N2Nb9PTa9 (F222, orthorhombic) was studied in ML-r²SCAN, where its transverse sound velocity equals 2.61 km s⁻¹.
Within ML-r2SCAN+U, CoO8P2Y (C2/m, monoclinic) is found to have a transverse sound velocity of 3.77 km s⁻¹.
Within ML-r²SCAN, Ag9Nb4Pt27Si8 (C2/m, monoclinic) is found to have a transverse sound velocity of 2.01 km s⁻¹.
Ca2Cd6F21NiTl3 (P4/mbm, tetragonal) was studied in ML-r2SCAN+U, where its transverse sound velocity equals 2.05 km s⁻¹.
Al6Sc (Cmcm, orthorhombic) was studied in ML-r²SCAN, where its transverse sound velocity equals 3.67 km s⁻¹.
Dy2La2Al (Immm) was studied in ML-r²SCAN, where its transverse sound velocity equals 1.82 km s⁻¹.
Within ML-r²SCAN, AuBa8Li4 (R-3m, rhombohedral) is found to have a transverse sound velocity of 1.24 km s⁻¹.
Within ML-r²SCAN, CoNa3O2 (Pnma, orthorhombic) is found to have a transverse sound velocity of 2.45 km s⁻¹.
Within ML-r²SCAN, Lu2Ir2O7 (Fd-3m) is found to have a transverse sound velocity of 2.99 km s⁻¹.
Ga2Ge3Pt16W9 (Pm-3n, cubic) was studied in ML-r²SCAN, where its transverse sound velocity equals 2.22 km s⁻¹.
BeSi4O9 (Amm2) was studied in ML-r²SCAN, where its transverse sound velocity equals 4.37 km s⁻¹.
Ag7Al4Se3Te5 (P4mm, tetragonal) was studied in ML-r2SCAN+rVV10, where its transverse sound velocity equals 1.57 km s⁻¹.
Within ML-r²SCAN, Cu3NY4 (P2/c, monoclinic) is found to have a transverse sound velocity of 2.30 km s⁻¹.
Within ML-r²SCAN, Cu5NiZn6 (Cm, monoclinic) is found to have a transverse sound velocity of 2.21 km s⁻¹.
Within ML-r²SCAN, Au5CuGe (P4/mmm, tetragonal) is found to have a transverse sound velocity of 1.168 km s⁻¹.
Within ML-r2SCAN+U, ClLa7Mg3O13 (R3c, rhombohedral) is found to have a transverse sound velocity of 2.91 km s⁻¹.